Surrogate-model predictions

ML-r2SCAN gives aluminum migration by the interstitial mechanism in Si2N2O [Cmc21] (orthorhombic, charge -1) a migration barrier of 1.35 eV.

ML-predicted HSE06 predicts that Ba on Si's site next to Zn on Si's site in 3C-SiC [F-43m] has a binding energy of the -3 complex of -0.24 eV.

surrogate HSE06 gives N on the O sublattice directly beside one Fe atom in place of a host Al atom in alpha-Al2O3 [R-3c] a binding energy (Fermi level at the valence band's top) of -0.77 eV.

estimated HSE06 predicts that a nearest-neighbor pair of a Be atom occupying a Si site and B substituting for Si in α-quartz SiO2 [P3221] has a charge-conserving binding energy for B_Si(0) + Be_Si(+1) → B_Si–Be_Si(+1) of 1.58 eV.

ML-predicted HSE06 predicts that Ag on Ge's site next to Te on O's site in rutile GeO2 [P42/mnm] has a binding energy (positive if they attract) (Ag_Ge(+1) + Te_O(+4) → Ag_Ge–Te_O(+5)) of 3.94 eV.

surrogate HSE06 predicts that substitutional nickel on the aluminum sublattice paired with tellurium in place of one arsenic atom in zinc-blende AlAs has a complex binding energy for total charge 0 of 0.64 eV.

estimated HSE06 gives a complex of Lu substituting for Y and Ag at a site normally held by Y at nearest-neighbour separation in cubic Y2O3 [Ia-3] (remark: shallow levels aren't counted) a thermodynamic charge transition level (0/-1) from the valence band of 1.28 eV.

ML-HSE06 predicts that boron at an aluminum site next to a Na_i interstitial in wurtzite AlN has an energy gain upon B_Al(0) + Na_i(+1) → B_Al–Na_i(+1) of 0.46 eV.